Estimated by a model fitted to DFT

a Ti(0001)/anti-anatase-structured Mo2N(101) stack was studied in surrogate r²SCAN+rVV10 (remark: this method has passed no lab check, and failed one on pairs that react), where its work of separation (WoS) equals 5.63 J/m². the TaC(100)/LaNbO4(110) interface was studied in surrogate r²SCAN+rVV10 (remark: this method failed a lab check: work of separation), where its work of interfacial separation equals 1.01 J/m². P4/mmm FePt(101) on Fddd RuGa2(111) was studied in surrogate r²SCAN+rVV10 (remark: this method failed a lab check: work of separation), where its work of interfacial separation equals 2.92 J/m². the ZrGe(001)/TiH2(101) interface was studied in surrogate r²SCAN+rVV10, where its work of interfacial separation equals 1.92 J/m². Within surrogate r²SCAN+rVV10, the LuVO4(100)/CsS(011) interface is found to have a work of interfacial separation of 0.36 J/m². a Co(0001)/TaN-terminated ε-Fe2N-structured Ta2N(10−11) stack was studied in surrogate r²SCAN+rVV10 (remark: this method has passed no lab check, and failed one on pairs that react), where its work of separation (WoS) equals 3.18 J/m². Within surrogate r²SCAN+rVV10, the TaMoN(001)/Cu2HgSiS4(010) interface (remark: this method failed a lab check: work of separation) is found to have a work of interfacial separation of 1.15 J/m². the SnO(001)/Cu2ZnGeS4(001) interface was studied in surrogate r²SCAN+rVV10, where its work of interfacial separation equals 0.68 J/m². a Rh(001)/Ca-terminated orthorhombic perovskite-structured CaZrO3(010) stack was studied in surrogate r²SCAN+rVV10 (remark: this method failed a lab check: a work of adhesion's change between two substrates), where its work of separation (WoS) equals 1.45 J/m². Within surrogate r²SCAN+rVV10, Im-3m W(100) on Fm-3m RbI(100) (remark: this method failed a lab check: work of separation) is found to have a work of interfacial separation of 0.75 J/m². Within surrogate r²SCAN+rVV10, I41/a BaWO4(001) on Cmme Pb2OClF(010) is found to have a work of interfacial separation of 0.53 J/m². Pm-3m YPd3(100) on P-6m2 WC(10-10) was studied in surrogate r²SCAN+rVV10, where its work of interfacial separation equals 4 J/m². Im-3m Mo(110) on P-3m1 La2O2Se(0001) was studied in surrogate r²SCAN+rVV10 (remark: this method failed a lab check: work of separation), where its work of interfacial separation equals 1.52 J/m². the Y4C5(010)/CuS(0001) interface was studied in surrogate r²SCAN+rVV10, where its work of interfacial separation equals 3.95 J/m². the TaIr3(110)/KMgF3(100) interface was studied in surrogate r²SCAN+rVV10 (remark: this method failed a lab check: work of separation), where its work of interfacial separation equals 1.03 J/m². Within surrogate r²SCAN+rVV10, the VIr3(111)/Zr2Ni(110) interface is found to have a work of interfacial separation of 5.16 J/m². P-6m2 WC(11-20) on I4/mmm TiAl3(101) was studied in surrogate r²SCAN+rVV10, where its work of interfacial separation equals 4.15 J/m². the W5Si3(100)/LaOF(101) interface was studied in surrogate r²SCAN+rVV10 (remark: this method failed a lab check: work of separation), where its work of interfacial separation equals 1.29 J/m². Within surrogate r²SCAN+rVV10, Ibam V6Si5(110) on P63/mmc C(0001) is found to have a work of interfacial separation of 0.33 J/m². Within surrogate r²SCAN+rVV10, Fd-3m LaNi2(110) on R-3m RbLuSe2(10-14) (remark: this method failed a lab check: work of separation) is found to have a work of interfacial separation of 0.82 J/m². the NdPt2(100)/NbP(001) interface was studied in surrogate r²SCAN+rVV10, where its work of interfacial separation equals 3.67 J/m². Within surrogate r²SCAN+rVV10, Fd-3m LaPt2(110) on R-3m Sr3V2O8(01-12) (remark: this method failed a lab check: work of separation) is found to have a work of interfacial separation of 1.5 J/m². the ZnSb(010)/Ba3Nb2O8(01-12) interface was studied in surrogate r²SCAN+rVV10, where its work of interfacial separation equals 0.68 J/m². Within surrogate r²SCAN+rVV10, the RbErO2(0001)/SnS(100) interface is found to have a work of interfacial separation of 0.22 J/m². Within surrogate r²SCAN+rVV10, R32 Ni3Se2(10-11) on P21/c TlAsS2(001) (remark: this method failed a lab check: work of separation) is found to have a work of interfacial separation of 0.52 J/m². Within surrogate r²SCAN+rVV10, the HfB2(0001)/Zr3Te(110) interface is found to have a work of interfacial separation of 7.16 J/m². Within surrogate r²SCAN+rVV10, the Co2Al9(001)/TiIr3(100) interface is found to have a work of interfacial separation of 7 J/m². the Ni2In3(10-10)/TiGe2(010) interface was studied in surrogate r²SCAN+rVV10, where its work of interfacial separation equals 2.38 J/m². Within surrogate r²SCAN+rVV10, the ZrRu(111)/MgAl2C2(0001) interface (remark: this method failed a lab check: work of separation) is found to have a work of interfacial separation of 2.76 J/m². Within surrogate r²SCAN+rVV10, a Pt3Sn(111)/rhenium diboride-structured ReB2(10−10) stack (remark: this method has passed no lab check, and failed one on pairs that react) is found to have a work of separation (WoS) of 4.04 J/m². Within surrogate r²SCAN+rVV10, the Pt(100)/ZrGeTe4(010) interface (remark: this method failed a lab check: work of separation) is found to have a work of interfacial separation of 1.41 J/m². the GaSb(100)/Mg2NF(001) interface was studied in surrogate r²SCAN+rVV10, where its work of interfacial separation equals 1.24 J/m².